Values estimated by a neural network for real and hypothetical materials (not calculations):

I4/mmm SnF4(001)/P21 HfZrO4(001) [ferroelectric hafnia (100)] interface | ML-r2SCAN+rVV10 (remark: this method failed a lab check) | ideal work of separation (W_sep) 0.89 J m⁻²
HfPb3O8 in P2, neutral O vacancy, O-rich | ML-r²SCAN | defect formation enthalpy ΔH_f 1.64 eV
Zn2Ni3Ag8Ir2Au2 in P2/m, monoclinic, pair of Zn_Au and Au_Zn antisite defects, charge: 0 | ML-r²SCAN | ΔE for site exchange of a nearby atom pair -0.05 eV
GaAs0.375Sb0.625/In0.5625Ga0.4375P heterojunction, strained to GaAs (001) | ML-HSE06 + SOC (remark: this method failed a lab check) | conduction-band edge of In0.5625Ga0.4375P above that of GaAs0.375Sb0.625 -0.07 eV
La3InCo3AgOs9 in Cmcm | ML-r²SCAN | free-carrier plasma frequency 2.31 eV
Cs3NaIrO4 in Pna21, orthorhombic, at a temperature of 300 K | ML-r²SCAN | monoisotopic lattice thermal conductivity 0.78 W/(m·K)
RaGe7P12 in R-3, (10-11) surface | ML-r2SCAN+rVV10 | surface energy 0.77 J m⁻²
Co2Zn in C2/m, monoclinic | ML-r²SCAN | modulus of rigidity (G) 66 GPa
Ba2PdRu3Sn4 in P-4m2 | ML-r²SCAN | enthalpy of formation -0.36 eV atom⁻¹
Li2TiGeO4 in Pmn21, orthorhombic, at a temperature of 300 K | ML-r2SCAN+U | monoisotopic lattice thermal conductivity 7.5 W/(m·K)
AgCd2GaSe4 in I-42m, (103) surface | ML-r2SCAN+rVV10 | surface energy 0.55 J m⁻²
YReCo in Pmmm, orthorhombic | ML-r2SCAN, quasi-harmonic to first order | mean linear thermal expansion coefficient at 300 K from r2SCAN 7.5 ×10⁻⁶ K⁻¹